Estimated by a model fitted to DFT

crystal	symmetry	case	method	remark	result
cubic GaAs	-	Al replacing a Ga atom next to a Cu interstitial	estimated HSE06	-	energy gain upon Al_Ga(0) + Cu_i(-1) → Al_Ga–Cu_i(-1) 0.11 eV
rutile SnO2	P42/mnm	S_O-Cu_i pair	estimated HSE06	-	binding energy of the pair in charge state +6 -1.98 eV
Si2N2O	-	Ag_i, q = +2, orthorhombic	estimated r2SCAN	-	long-range migration barrier 0.67 eV
α-Al2O3	R-3c	In on Al's site next to Sb on Al's site	ML-HSE06	shallow levels aren't counted	0/-2 level, VBM-referenced 6.83 eV
C	Fd-3m	N-on-C substitution and interstitial Na side by side	surrogate HSE06	shallow levels aren't counted	location of ε(+2/+1) above the valence band edge 1.48 eV
Hf0.5Zr0.5O2 in hafnia's polar orthorhombic form, with Hf and Zr in alternate (001) planes	-	substitutional Be on the Hf site with Te on the O sublattice as its nearest neighbour	ML-HSE06	-	binding energy for all-neutral constituents 4.48 eV
La2O3	P-3m1	P migration by the interstitial mechanism, hexagonal, charge +1	ML-r2SCAN	-	activation energy for migration 1.2 eV
ferroelectric orthorhombic HfO2	-	Cd_Hf substitution next to Fe in place of one Hf atom	ML-HSE06	shallow levels aren't counted	ε(-2/-3) measured down from the conduction band edge 4.31 eV